The (100) surface of KSCN (Pnma) (from the bulk band edges) was studied in ML-HSE06, where its E_vac − E_VBM equals 6.24 eV.

A (0001) slab of CaCl₂ (P3̄m1, no. 164) (from the bulk band edges) was studied in ML-HSE06, where its E_vac − E_VBM equals 8.98 eV.